Sc$_4$Ti$_2$Co$_2$Ag [P4/mmm] by ML-r²SCAN -> plasma energy ħω_p 2.91 eV
HfZr$_3$Ru$_4$ [Pmmm] by ML-r²SCAN -> plasma energy ħω_p 4.70 eV
CaSc$_2$Mg$_3$ [P4/mmm] by ML-r²SCAN -> plasma energy ħω_p 3.40 eV
La$_2$Mg$_4$CrGa$_2$Mo [R$\bar{3}$m] by ML-r²SCAN -> plasma energy ħω_p 2.50 eV
Y$_7$Mg$_8$NiTe$_4$Pd$_2$ [I4/mmm] by ML-r²SCAN+rVV10 -> plasma energy ħω_p 2.70 eV
Sc$_4$TaMnNiSb$_3$Se$_5$ [P1] by ML-r²SCAN -> plasma energy ħω_p 1.18 eV
Zn3Bi5As4IrAu [P6/mmm] by ML-r²SCAN -> plasma energy ħω_p 3.51 eV
PdAuSb$_2$ [P$\bar{3}$m1] by ML-r²SCAN -> plasma energy ħω_p 6.48 eV
LiSmV$_{13}$SnRh$_3$ [P1] by ML-r²SCAN -> plasma energy ħω_p 1.92 eV
La$_4$SnSi [C2/c] by ML-r²SCAN -> plasma energy ħω_p 1.95 eV
MgIrZn [Imma] by ML-r²SCAN -> plasma energy ħω_p 4.63 eV
Sc$_8$O [P$\bar{3}$m1] by ML-r²SCAN -> plasma energy ħω_p 1.88 eV
FAg$_2$ [Imma] by ML-r²SCAN -> plasma energy ħω_p 4.50 eV
Ca2Pt4CuMg3 [P-4m2] by ML-r²SCAN -> plasma energy ħω_p 4.11 eV
PtCuTi$_2$ [P4/mmm] by ML-r²SCAN -> plasma energy ħω_p 4.79 eV
Rh$_7$Ir$_3$ [C2/m] by ML-r²SCAN -> plasma energy ħω_p 8.32 eV